# Estimates from a network trained on simulations for possibly hypothetical materials (not calculations)

Task: estimate the ML-DFT (r2SCAN) result for YZnPt [P63/mmc].
Answer: plasma frequency ω_p 5.34 eV

Task: estimate the ML-DFT (r2SCAN) result for tetragonal Hf4PtAs [#124].
Answer: plasma frequency ω_p 2.88 eV

Q: What does ML-r2SCAN, from the Fermi surface give for monoclinic Sr2AgGe [#11]?
A: The average plasma frequency is 2.18 eV.

Q: What does ML-DFT (r2SCAN) give for triclinic MnAu4Ga [#2]?
A: The plasma frequency ω_p is 5.03 eV.

Q: What does ML-r2SCAN, from the Fermi surface give for orthorhombic LaBiO2 [#63]?
A: The average plasma frequency is 4.91 eV.

Task: estimate the ML-DFT (r2SCAN) result for Zr4PtRh3 [Fmmm].
Answer: plasma frequency ω_p 4.68 eV

Task: estimate the ML-DFT (r2SCAN) result for orthorhombic Ta5Co6Ga [#71].
Answer: plasma frequency ω_p 2.48 eV

Task: estimate the ML-DFT (r2SCAN) result for MgTi6Ru7 [R-3].
Answer: plasma frequency ω_p 4.41 eV

Q: What does ML-r2SCAN+rVV10 give for Ir2Se [Cmcm]?
A: The plasma frequency ω_p is 2.94 eV.

Task: estimate the ML-DFT (r2SCAN) result for La2Pd3Ag2 [C2/m].
Answer: plasma frequency ω_p 3.54 eV

Task: estimate the ML-r2SCAN+rVV10 result for trigonal PtAuBi2 [#164].
Answer: plasma frequency ω_p 6.33 eV

Task: estimate the ML-DFT (r2SCAN) result for orthorhombic AgAu5Al2 [#71].
Answer: plasma frequency ω_p 6.74 eV

Q: What does ML-DFT (r2SCAN) give for rhombohedral Y4RhZn2Al [#166]?
A: The plasma frequency ω_p is 3.53 eV.

Q: What does ML-DFT (r2SCAN) give for hexagonal Ca3CoAl3Ge2 [#189]?
A: The plasma frequency ω_p is 2.67 eV.

Q: What does ML-DFT (r2SCAN) give for rhombohedral Zr4Sc12GaAg2 [#166]?
A: The plasma frequency ω_p is 1.69 eV.

Task: estimate the ML-DFT (r2SCAN) result for monoclinic Dy2PdGe [#11].
Answer: plasma frequency ω_p 1.82 eV